ML estimates for known or invented materials (not simulated directly)

Cu(Ca) alloy at 650 K; ML-r2SCAN; Gibbs free energy of grain boundary segregation -1.36 eV